# Learned estimates of DFT results

compound & symmetry & case & theory & remark & result \\
\hline
NaI(100)/SrSi6N8(100) heterostructure & - & - & ML-r2SCAN+rVV10 with HSE06 band edges & - & barrier height for holes going from the film to the substrate 0.1 eV \\
BaIrSi & #129 & - & ML-r²SCAN & - & intraband plasma frequency 2.9 eV \\
Mg4Pd5Ti & #123 & - & ML-r²SCAN & - & shear modulus G 37 GPa \\
interface of β-Al1.25In0.5Ga0.25O3 with β-Al0.75In0.5Ga0.75O3, (001) orientation, at the in-plane lattice constant of β-Lu2O3 & - & - & an ML model of a dielectric-dependent hybrid + spin-orbit coupling & this method failed a lab check & barrier height for electrons going from the first layer to the second layer -0.3 eV \\
Fe(110) deposited on cubic ZrO2(110) & - & - & ML-r2SCAN+rVV10 with HSE06 band edges & this method failed a lab check & Schottky barrier to the conduction band 1.1 eV \\
O5Sr4Zn & #63 & - & ML-r2SCANh & - & static dielectric constant ε0 17 \\
NaCo2O4 & I41/amd & - & ML-r2SCAN+U and HSE06 & - & electronic dielectric constant 5.3 \\
CsK2O6Pu & #225 & - & ML-r²SCAN & - & estimated band gap Eg 1.4 eV \\
Ga51As10Se39 glass & - & - & ML-r2SCAN+D3 & a learned potential made the glass & estimated Eg (without band tails) 1.9 eV \\
Si6Sb19Se72S3 glass & - & - & ML-r2SCAN+D3 & a learned potential made the glass & per-atom formation energy -0.1 eV per atom \\
Ca2GeO4(101)/BiOF(001) heterostructure & - & - & ML-r2SCAN+rVV10 with HSE06 band edges & - & barrier height for holes going from the film to the substrate 0.5 eV \\
CuGe2O5 & #115 & - & ML-r²SCAN & - & formation energy per atom -1.5 eV per atom \\
BGaMg6N6 & #186 & - & ML-HSE06 & - & electronic dielectric constant 4.5 \\
CaGe2CuO8 & P1 & at 300 K & ML-r²SCAN & - & monoisotopic lattice thermal conductivity 3 W/mK \\
CsSc2ZrTe2 & Cm & (010) surface & ML-r²SCAN & - & electron work function 2.7 eV \\
LiNbO3(11−20) (lithium niobate type)–TiN(001) interface & - & - & ML-r2SCAN+rVV10 with HSE06 band edges & - & Schottky barrier to the conduction band 0.8 eV \\
Ga5Sn3 & #63 & - & ML-r²SCAN & without LO-TO splitting & highest Γ-point phonon frequency 192 cm⁻¹ \\
Mn2Fe7 & C2/m & (31-1) surface & ML-r²SCAN & - & ΔE_ads(OOH) at the r²SCAN level 2.3 eV \\
amorphous B55Mg45 oxide & - & - & ML-r²SCAN & a learned potential made the glass & static relative permittivity 6.6 \\
C9H7NO4Mg & #15 & O vacancy & ML-r2SCAN+rVV10 with HSE06 band edges & further charges may be stable & trap level Et − Ev (0/-1) 4.4 eV \\
orthorhombic Ba2In2O5 & - & (110) surface plane & an ML model of the study of adsorption in HSE06+D4 (starting from r2SCAN's structures) & - & H* adsorption energy ΔE_ads (hybrid DFT, HSE06+D4) -1.2 eV \\
CCaClSc & #186 & - & ML-HSE06 & - & electronic dielectric constant 6.6 \\
BeIn2O4 & Pm & temperature: 300 & ML-r²SCAN & - & isotopically pure average lattice thermal conductivity at 300 K (r2SCAN, BTE) 8 W/mK \\
O7Rb6Ti2 & #14 & Co substituting for Ti & ML-r2SCAN with HSE06 band edges & further charges may be stable & trap level Et − Ev (0/-1) 2.9 eV \\